{"formula": "tetragonal As4IrRh", "sg": "#92", "xc": "ML-r²SCAN+rVV10", "K0 [GPa]": 163}
{"formula": "film of P63/mmc Mo2GaC(0001) on P213 RuGe(100)", "xc": "ML-r²SCAN+rVV10 with HSE06 band edges", "remark": "this method failed a lab check", "φBn [eV]": 0.28}